1. amorphous Sb34Ge33Te33: ML-DFT (r2SCAN) (remark: a learned potential made the glass) static dielectric constant 36.6